amorphous indium gallium aluminum tin oxide (Ga/(In+Ga+Al+Sn) = 0.15, Al/(In+Ga+Al+Sn) = 0.12, Sn/(In+Ga+Al+Sn) = 0.09) / ML-r2SCAN+rVV10 (remark: a learned potential made the glass) / energy of formation ΔEf -1.97 eV per atom
amorphous phosphorus silicon oxide (Si/(P+Si) = 0.39) / ML-r2SCAN+rVV10 (remark: a learned potential made the glass) / energy of formation ΔEf -2.49 eV per atom